A fitted model's guesses for real and hypothetical materials

- Y2RuAuC (P4/mmm): ML-r2SCAN largest on-site spin moment (sphere-integrated) 0.2 μ_B